Surrogate-model predictions

formula & method & W_sep [J/m^2] \\
\hline
monoclinic Ca3WO6 (001)/orthorhombic Sb2Se3 (100) interface & ML-predicted r2SCAN+rVV10 & 0.59 \\